Estimates from a network trained on simulations for known or invented materials (not first-principles results)

Calculations on the LuFeO2S(130) surface (Cmcm, No. 63) with ML-r2SCAN yield an ionization energy of 5.26 eV.
With ML-r2SCAN, we obtain for the (111) surface plane of rubidium telluride (Rb2Te) (Fm-3m, No. 225) an ionization energy of 3.44 eV.
Calculations on the (0001) surface of Bi2GeO4 (R-3m) with ML-r²SCAN+D4 yield an ionization energy of 4.64 eV.
Calculations on the (001) surface plane of cadmium indium iodide (Cd2InI5) (I4/mcm, No. 140) with ML-r²SCAN+rVV10 yield an ionization energy of 5.98 eV.
Calculations on the BiBO3(0001) surface (P-31c, No. 163) with ML-r2SCAN yield an ionization energy of 4.82 eV.
With ML-r2SCAN, we obtain for the AgAsCl6(111) surface (Fm-3m, No. 225) an ionization energy of 6.89 eV.
With ML-r2SCAN, we obtain for the (101) surface plane of lithium copper aluminum oxide (LiCuAl2O4) (I-4, No. 82) an ionization energy of 4.03 eV.
With ML-r²SCAN+U, we obtain for the LiFeAsO4(100) surface (I-4, No. 82) an ionization energy of 5.93 eV.
With ML-r2SCAN, we obtain for the (01-12) surface plane of zinc titanium oxide (Zn2Ti5O12) (R-3, No. 148) an ionization energy of 7.36 eV.
With ML-r2SCAN, we obtain for the (100) surface of Ra2Pt3O8 (C2/m) an ionization energy of 1.61 eV.
Calculations on the Hf2CO2(110) surface (C2/m, No. 12) with ML-r2SCAN yield an ionization energy of 4.62 eV.
With ML-r2SCAN, we obtain for the YOF(0001) surface (R-3m, No. 166) an ionization energy of 6.75 eV.